crystal & symmetry & theory & shear modulus [GPa] \\
\hline
PtSb$_2$S$_4$ & P4/ncc & ML-r²SCAN+rVV10 & 16.7 \\
CaTiO3 & P4mm & ML-r²SCAN & 79 \\
MgMnAl14 & R-3m & ML-r²SCAN & 45.2 \\
Ta$_5$HfSb$_2$ & C2/c & ML-r²SCAN & 66 \\